Q: What does an ML model of a dielectric-dependent hybrid + SOC give for PbTiO3/BiAl0.5Y0.5O3, coherently strained to (001)-oriented AgTaO3 (remark: this method failed a lab check)?
A: The valence-band offset (PbTiO<sub>3</sub> minus BiAl<sub>0.5</sub>Y<sub>0.5</sub>O<sub>3</sub>) is 0.5 eV.

Q: What does an ML model of a dielectric-dependent hybrid + SOC give for β-Al0.5In0.25Ga1.25O3/β-Al0.5In0.5GaO3 on β-Ga2O3(−201) (remark: this method failed a lab check)?
A: The valence-band offset (β-Al<sub>0.5</sub>In<sub>0.25</sub>Ga<sub>1.25</sub>O<sub>3</sub> minus β-Al<sub>0.5</sub>In<sub>0.5</sub>GaO<sub>3</sub>) is -0.3 eV.

Q: What does an ML model of a dielectric-dependent hybrid + SOC give for LaInO3/Ba0.5Pb0.5Hf0.25Sn0.75O3 on CaZr0.75Ti0.25O3(001) (remark: this method failed a lab check)?
A: The valence-band offset (LaInO<sub>3</sub> minus Ba<sub>0.5</sub>Pb<sub>0.5</sub>Hf<sub>0.25</sub>Sn<sub>0.75</sub>O<sub>3</sub>) is 0.1 eV.

Task: estimate the ML model of a dielectric-dependent hybrid + SOC result for the BaHf<sub>0.75</sub>Ti<sub>0.25</sub>O<sub>3</sub>/BaSnO<sub>3</sub> heterojunction, (001) orientation, at the in-plane lattice constant of PbSnO<sub>3</sub> (remark: this method failed a lab check).
Answer: valence-band offset (BaHf<sub>0.75</sub>Ti<sub>0.25</sub>O<sub>3</sub> minus BaSnO<sub>3</sub>) 0.3 eV

Task: estimate the ML model of a dielectric-dependent hybrid + SOC result for the La<sub>0.5</sub>Y<sub>0.5</sub>Al<sub>0.5</sub>In<sub>0.5</sub>O<sub>3</sub>/KTa<sub>0.5</sub>Nb<sub>0.5</sub>O<sub>3</sub> heterojunction, (001) orientation, at the in-plane lattice constant of BaSnO<sub>3</sub> (remark: this method failed a lab check).
Answer: valence-band offset (La<sub>0.5</sub>Y<sub>0.5</sub>Al<sub>0.5</sub>In<sub>0.5</sub>O<sub>3</sub> minus KTa<sub>0.5</sub>Nb<sub>0.5</sub>O<sub>3</sub>) -0.3 eV

Q: What does an ML model of a dielectric-dependent hybrid + SOC give for the SrTiO<sub>3</sub>/K<sub>0.5</sub>Ag<sub>0.5</sub>NbO<sub>3</sub> heterojunction, (001) orientation, at the in-plane lattice constant of BaSn<sub>0.5</sub>Ti<sub>0.5</sub>O<sub>3</sub> (remark: this method failed a lab check)?
A: The valence-band offset (SrTiO<sub>3</sub> minus K<sub>0.5</sub>Ag<sub>0.5</sub>NbO<sub>3</sub>) is -0.1 eV.

Task: estimate the ML model of a dielectric-dependent hybrid + SOC result for the LaAl<sub>0.5</sub>Y<sub>0.5</sub>O<sub>3</sub>/LaGaO<sub>3</sub> heterojunction, (001) orientation, at the in-plane lattice constant of CaZr<sub>0.75</sub>Ti<sub>0.25</sub>O<sub>3</sub> (remark: this method failed a lab check).
Answer: valence-band offset (LaAl<sub>0.5</sub>Y<sub>0.5</sub>O<sub>3</sub> minus LaGaO<sub>3</sub>) 0.0 eV

Task: estimate the ML model of a dielectric-dependent hybrid + SOC result for the β-Al<sub>0.25</sub>In<sub>0.5</sub>Ga<sub>1.25</sub>O<sub>3</sub>/β-(In<sub>0.125</sub>Ga<sub>0.875</sub>)<sub>2</sub>O<sub>3</sub> heterojunction, (010) orientation, at the in-plane lattice constant of β-Al<sub>0.25</sub>Ga<sub>1.75</sub>O<sub>3</sub> (remark: this method failed a lab check).
Answer: valence-band offset (β-Al<sub>0.25</sub>In<sub>0.5</sub>Ga<sub>1.25</sub>O<sub>3</sub> minus β-In<sub>0.25</sub>Ga<sub>1.75</sub>O<sub>3</sub>) 0.2 eV

Q: What does an ML model of a dielectric-dependent hybrid + SOC give for LaAlO3/LaAl0.25Sc0.75O3 on K0.5Ag0.5TaO3(001) (remark: this method failed a lab check)?
A: The valence-band offset (LaAlO<sub>3</sub> minus LaAl<sub>0.25</sub>Sc<sub>0.75</sub>O<sub>3</sub>) is 0.1 eV.

Task: estimate the ML model of a dielectric-dependent hybrid + SOC result for SrSn0.25Ti0.75O3/PbTiO3 on Sr0.5Pb0.5Zr0.25Ge0.75O3(001) (remark: this method failed a lab check).
Answer: valence-band offset (SrSn<sub>0.25</sub>Ti<sub>0.75</sub>O<sub>3</sub> minus PbTiO<sub>3</sub>) -1.2 eV

Q: What does an ML model of a dielectric-dependent hybrid + SOC give for LaInO3/La0.5Bi0.5LuO3 on LaScO3(001) (remark: this method failed a lab check)?
A: The valence-band offset (LaInO<sub>3</sub> minus La<sub>0.5</sub>Bi<sub>0.5</sub>LuO<sub>3</sub>) is -0.8 eV.

Q: What does an ML model of a dielectric-dependent hybrid + SOC give for the La<sub>0.5</sub>Bi<sub>0.5</sub>InO<sub>3</sub>/PbTiO<sub>3</sub> heterojunction, (001) orientation, at the in-plane lattice constant of SrHfO<sub>3</sub> (remark: this method failed a lab check)?
A: The valence-band offset (La<sub>0.5</sub>Bi<sub>0.5</sub>InO<sub>3</sub> minus PbTiO<sub>3</sub>) is -0.4 eV.

Task: estimate the ML model of a dielectric-dependent hybrid + SOC result for the SrSnO<sub>3</sub>/LaAl<sub>0.75</sub>Sc<sub>0.25</sub>O<sub>3</sub> heterojunction, (001) orientation, at the in-plane lattice constant of Ca<sub>0.5</sub>Pb<sub>0.5</sub>Zr<sub>0.5</sub>Ge<sub>0.5</sub>O<sub>3</sub> (remark: this method failed a lab check).
Answer: valence-band offset (SrSnO<sub>3</sub> minus LaAl<sub>0.75</sub>Sc<sub>0.25</sub>O<sub>3</sub>) -0.8 eV

Task: estimate the ML model of a dielectric-dependent hybrid + SOC result for YInO3/Y0.5Bi0.5ScO3 on SrTiO3(001) (remark: this method failed a lab check).
Answer: valence-band offset (YInO<sub>3</sub> minus Y<sub>0.5</sub>Bi<sub>0.5</sub>ScO<sub>3</sub>) -0.7 eV

Task: estimate the ML model of a dielectric-dependent hybrid + SOC result for the K<sub>0.5</sub>Ag<sub>0.5</sub>TaO<sub>3</sub>/LaAl<sub>0.75</sub>Y<sub>0.25</sub>O<sub>3</sub> heterojunction, (001) orientation, at the in-plane lattice constant of NaTa<sub>0.75</sub>Nb<sub>0.25</sub>O<sub>3</sub> (remark: this method failed a lab check).
Answer: valence-band offset (K<sub>0.5</sub>Ag<sub>0.5</sub>TaO<sub>3</sub> minus LaAl<sub>0.75</sub>Y<sub>0.25</sub>O<sub>3</sub>) 0.3 eV

Q: What does an ML model of a dielectric-dependent hybrid + SOC give for the KNbO<sub>3</sub>/Sr<sub>0.5</sub>Pb<sub>0.5</sub>ZrO<sub>3</sub> heterojunction, (001) orientation, at the in-plane lattice constant of NaNbO<sub>3</sub> (remark: this method failed a lab check)?
A: The valence-band offset (KNbO<sub>3</sub> minus Sr<sub>0.5</sub>Pb<sub>0.5</sub>ZrO<sub>3</sub>) is -1.1 eV.

Task: estimate the ML model of a dielectric-dependent hybrid + SOC result for the CaSnO<sub>3</sub>/Na<sub>0.5</sub>Ag<sub>0.5</sub>Nb<sub>0.25</sub>Sb<sub>0.75</sub>O<sub>3</sub> heterojunction, (001) orientation, at the in-plane lattice constant of Y<sub>0.5</sub>Bi<sub>0.5</sub>LuO<sub>3</sub> (remark: this method failed a lab check).
Answer: valence-band offset (CaSnO<sub>3</sub> minus Na<sub>0.5</sub>Ag<sub>0.5</sub>Nb<sub>0.25</sub>Sb<sub>0.75</sub>O<sub>3</sub>) -0.9 eV

Task: estimate the ML model of a dielectric-dependent hybrid + SOC result for Ca0.5Pb0.5HfO3/KTaO3 on Ca0.5Pb0.5HfO3(001) (remark: this method failed a lab check).
Answer: valence-band offset (Ca<sub>0.5</sub>Pb<sub>0.5</sub>HfO<sub>3</sub> minus KTaO<sub>3</sub>) 1.0 eV

Q: What does an ML model of a dielectric-dependent hybrid + SOC give for Y0.5Bi0.5ScO3/PbHfO3 on NdScO3(001) (remark: this method failed a lab check)?
A: The valence-band offset (Y<sub>0.5</sub>Bi<sub>0.5</sub>ScO<sub>3</sub> minus PbHfO<sub>3</sub>) is 0.0 eV.

Task: estimate the ML model of a dielectric-dependent hybrid + SOC result for the LaScO<sub>3</sub>/KTaO<sub>3</sub> heterojunction, (001) orientation, at the in-plane lattice constant of NaSbO<sub>3</sub> (remark: this method failed a lab check).
Answer: valence-band offset (LaScO<sub>3</sub> minus KTaO<sub>3</sub>) 0.4 eV

Task: estimate the ML model of a dielectric-dependent hybrid + SOC result for the PbTiO<sub>3</sub>/YGaO<sub>3</sub> heterojunction, (001) orientation, at the in-plane lattice constant of AgNbO<sub>3</sub> (remark: this method failed a lab check).
Answer: valence-band offset (PbTiO<sub>3</sub> minus YGaO<sub>3</sub>) 1.3 eV

Task: estimate the ML model of a dielectric-dependent hybrid + SOC result for the β-AlGaO<sub>3</sub>/β-(In<sub>0.125</sub>Ga<sub>0.875</sub>)<sub>2</sub>O<sub>3</sub> heterojunction, (001) orientation, at the in-plane lattice constant of β-Al<sub>1.5</sub>In<sub>0.25</sub>Ga<sub>0.25</sub>O<sub>3</sub> (remark: this method failed a lab check).
Answer: valence-band offset (β-AlGaO<sub>3</sub> minus β-In<sub>0.25</sub>Ga<sub>1.75</sub>O<sub>3</sub>) -0.2 eV

Q: What does an ML model of a dielectric-dependent hybrid + SOC give for PbZr0.75Ge0.25O3/La0.5Y0.5LuO3 on Ba0.5Sr0.5HfO3(001) (remark: this method failed a lab check)?
A: The valence-band offset (PbZr<sub>0.75</sub>Ge<sub>0.25</sub>O<sub>3</sub> minus La<sub>0.5</sub>Y<sub>0.5</sub>LuO<sub>3</sub>) is 0.2 eV.

Task: estimate the ML model of a dielectric-dependent hybrid + SOC result for the PbSn<sub>0.5</sub>Ti<sub>0.5</sub>O<sub>3</sub>/NaSbO<sub>3</sub> heterojunction, (001) orientation, at the in-plane lattice constant of NdScO<sub>3</sub> (remark: this method failed a lab check).
Answer: valence-band offset (PbSn<sub>0.5</sub>Ti<sub>0.5</sub>O<sub>3</sub> minus NaSbO<sub>3</sub>) 1.3 eV

Task: estimate the ML model of a dielectric-dependent hybrid + SOC result for the KTa<sub>0.75</sub>Nb<sub>0.25</sub>O<sub>3</sub>/Ba<sub>0.5</sub>Ca<sub>0.5</sub>SnO<sub>3</sub> heterojunction, (001) orientation, at the in-plane lattice constant of SrTiO<sub>3</sub> (remark: this method failed a lab check).
Answer: valence-band offset (KTa<sub>0.75</sub>Nb<sub>0.25</sub>O<sub>3</sub> minus Ba<sub>0.5</sub>Ca<sub>0.5</sub>SnO<sub>3</sub>) 0.4 eV

Q: What does an ML model of a dielectric-dependent hybrid + SOC give for the BaSn<sub>0.25</sub>Ti<sub>0.75</sub>O<sub>3</sub>/PbTiO<sub>3</sub> heterojunction, (001) orientation, at the in-plane lattice constant of SrTiO<sub>3</sub> (remark: this method failed a lab check)?
A: The valence-band offset (BaSn<sub>0.25</sub>Ti<sub>0.75</sub>O<sub>3</sub> minus PbTiO<sub>3</sub>) is -1.2 eV.

Q: What does an ML model of a dielectric-dependent hybrid + SOC give for PbTiO3/Ba0.5Pb0.5TiO3, coherently strained to (001)-oriented BiAl0.25Sc0.75O3 (remark: this method failed a lab check)?
A: The valence-band offset (PbTiO<sub>3</sub> minus Ba<sub>0.5</sub>Pb<sub>0.5</sub>TiO<sub>3</sub>) is 0.2 eV.

Task: estimate the ML model of a dielectric-dependent hybrid + SOC result for the β-(Al<sub>0.375</sub>Ga<sub>0.625</sub>)<sub>2</sub>O<sub>3</sub>/β-AlGaO<sub>3</sub> heterojunction, (−201) orientation, at the in-plane lattice constant of β-Al<sub>0.5</sub>In<sub>0.25</sub>Ga<sub>1.25</sub>O<sub>3</sub> (remark: this method failed a lab check).
Answer: valence-band offset (β-Al<sub>0.75</sub>Ga<sub>1.25</sub>O<sub>3</sub> minus β-AlGaO<sub>3</sub>) 0.1 eV

Task: estimate the ML model of a dielectric-dependent hybrid + SOC result for the SrZr<sub>0.5</sub>Sn<sub>0.5</sub>O<sub>3</sub>/K<sub>0.5</sub>Na<sub>0.5</sub>NbO<sub>3</sub> heterojunction, (001) orientation, at the in-plane lattice constant of LaAl<sub>0.75</sub>Sc<sub>0.25</sub>O<sub>3</sub> (remark: this method failed a lab check).
Answer: valence-band offset (SrZr<sub>0.5</sub>Sn<sub>0.5</sub>O<sub>3</sub> minus K<sub>0.5</sub>Na<sub>0.5</sub>NbO<sub>3</sub>) -0.5 eV

Task: estimate the ML model of a dielectric-dependent hybrid + SOC result for the KTaO<sub>3</sub>/NaSbO<sub>3</sub> heterojunction, (001) orientation, at the in-plane lattice constant of PbSn<sub>0.75</sub>Ti<sub>0.25</sub>O<sub>3</sub> (remark: this method failed a lab check).
Answer: valence-band offset (KTaO<sub>3</sub> minus NaSbO<sub>3</sub>) 0.4 eV

Q: What does an ML model of a dielectric-dependent hybrid + SOC give for La0.5Y0.5ScO3/KTa0.75Nb0.25O3 on KTaO3(001) (remark: this method failed a lab check)?
A: The valence-band offset (La<sub>0.5</sub>Y<sub>0.5</sub>ScO<sub>3</sub> minus KTa<sub>0.75</sub>Nb<sub>0.25</sub>O<sub>3</sub>) is 0.0 eV.

Task: estimate the ML model of a dielectric-dependent hybrid + SOC result for PbSnO3/LaGa0.25Y0.75O3 on SrZr0.75Sn0.25O3(001) (remark: this method failed a lab check).
Answer: valence-band offset (PbSnO<sub>3</sub> minus LaGa<sub>0.25</sub>Y<sub>0.75</sub>O<sub>3</sub>) 0.5 eV